yeah Ba₂YbAg₅Se₆ has an ML-estimated lattice part of the thermal conductivity of 0.78 W m⁻¹ K⁻¹